Estimates for ideal, clean interfaces

| compound | theory | remark | result |
|---|---|---|---|
| Imma Zn2SnO4(010) [spinel (110)] on Pm-3m CsPbBr3(110) | estimated r²SCAN+rVV10 | - | separation work 0.88 J m⁻² |
| Hf(0001)/Ta2O5(100) | estimated r²SCAN+rVV10 | this method failed a lab check: a work of adhesion's change between two substrates | ideal work of separation (W_sep) 2.95 J m⁻² |